# Neural-network predictions (not calculations)

CaPt2GaSi (P4/nmm), Pt and Ga on each other's sites, charge: 0 by ML-r²SCAN -> energy to exchange two nearby atoms 1.09 eV
Na₃BiSe₃ (P2₁3, #198), Na_Bi + Bi_Na antisite pair, charge: 0 by ML-r2SCAN+rVV10 -> energy to exchange two nearby atoms 0.63 eV
Ti₃Ni₇P₄ (C2/m, #12), Ni_Ti + Ti_Ni antisite pair, charge: 0 by ML-r²SCAN -> energy to exchange two nearby atoms 1.91 eV
Au2Pd4CuSb3 (P-4m2), Cu and Pd on each other's sites, charge: 0 by ML-r²SCAN -> energy to exchange two nearby atoms 0.13 eV
Nb₄CoNi₃B₄ (I4/mmm, #139), B_Nb + Nb_B antisite pair, charge: 0 by ML-r²SCAN -> energy to exchange two nearby atoms 5.76 eV
MgHg₃S₄ (P4̄3m, #215), Mg_Hg + Hg_Mg antisite pair, charge: 0 by ML-r²SCAN -> energy to exchange two nearby atoms -0.04 eV
NSe (P1, #1), Se_N + N_Se antisite pair, charge: 0 by ML-r2SCAN+rVV10 -> energy to exchange two nearby atoms 2.26 eV
CaYPt (P1̄, #2), Pt_Y + Y_Pt antisite pair, charge: 0 by ML-r²SCAN -> energy to exchange two nearby atoms 3.00 eV
SrCa₃Ni (P1̄, #2), Ni_Ca + Ca_Ni antisite pair, charge: 0 by ML-r²SCAN -> energy to exchange two nearby atoms 2.14 eV
IrCu₂Mg₂ (I4/mmm, #139), Cu_Mg + Mg_Cu antisite pair, charge: 0 by ML-r²SCAN -> energy to exchange two nearby atoms 0.84 eV
Mg₆Co₉P₅Ir₆S₄ (P6̄m2, #187), P_Mg + Mg_P antisite pair, charge: 0 by ML-r²SCAN -> energy to exchange two nearby atoms 2.54 eV
CuIrF₆ (R3̄, #148), Ir_Cu + Cu_Ir antisite pair, charge: 0 by ML-r²SCAN -> energy to exchange two nearby atoms 1.48 eV
Th₂Ge₃Te (Ama2, #40), Te_Ge + Ge_Te antisite pair, charge: 0 by ML-r²SCAN -> energy to exchange two nearby atoms 1.35 eV
MgZrZn (P4mm, #99), Mg_Zn + Zn_Mg antisite pair, charge: 0 by ML-r²SCAN -> energy to exchange two nearby atoms 0.46 eV
CaSc₂Si₃O₁₀ (P2₁/m, #11), Ca_Sc + Sc_Ca antisite pair, charge: 0 by ML-r²SCAN -> energy to exchange two nearby atoms 1.62 eV
Cs₄FCl₃ (Cmmm, #65), Cl_F + F_Cl antisite pair, charge: 0 by ML-r2SCAN+rVV10 -> energy to exchange two nearby atoms 0.19 eV